Estimates for ideal, clean interfaces

ML-r²SCAN+rVV10 run on B1 KF(100) with a L12 Ni3Si(110) overlayer (remark: this method failed a lab check: work of separation) finished: work of separation = 0.5 J/m²
ML-r²SCAN+rVV10 run on Os(0001) on YSi(111) (CrB structure) (remark: this method has passed no lab check, and failed one on pairs that react) finished: work of separation = 3.7 J/m²
ML-r²SCAN+rVV10 run on I4/mmm VNi3(001) on C2/m Nb2Se(001) finished: work of separation = 2.6 J/m²
ML-r²SCAN+rVV10 run on Fd-3m NdMg2(111) on P42/nmc HgI2(001) (remark: this method failed a lab check: work of separation) finished: work of separation = 1.8 J/m²
ML-r²SCAN+rVV10 run on Pm-3m ZrRu(110) on Pnma Nd2S3(101) (remark: this method failed a lab check: work of separation) finished: work of separation = 1.8 J/m²
ML-r²SCAN+rVV10 run on film of AgMg(110) on B-terminated MgB2(10−14) (aluminium diboride structure) (remark: this method has passed no lab check, and failed one on pairs that react) finished: work of separation = 1.7 J/m²
ML-r²SCAN+rVV10 run on cubic Mg2Sn(110) with an orthorhombic YCrO3(001) overlayer finished: work of separation = 1.7 J/m²
ML-r²SCAN+rVV10 run on wurtz-stannite AgCd2GaS4(100) with a body-centered cubic W(100) overlayer (remark: this method failed a lab check: work of separation) finished: work of separation = 2.8 J/m²
ML-r²SCAN+rVV10 run on cation-ordered rock-salt Li3NbO4(100) with a cubic ThN(100) overlayer (remark: this method failed a lab check: work of separation) finished: work of separation = 1.3 J/m²
ML-r²SCAN+rVV10 run on Pm-3m HoTl(111) on P-3m1 SnS2(0001) (remark: this method failed a lab check: work of separation) finished: work of separation = 2.7 J/m²
ML-r²SCAN+rVV10 run on film of Al(001) on ScN(001) (rock salt structure) (remark: this method failed its lab check) finished: work of separation = 1.1 J/m²
ML-r²SCAN+rVV10 run on cubic LaRu2(111) with a hexagonal YB2(10-11) overlayer finished: work of separation = 2.9 J/m²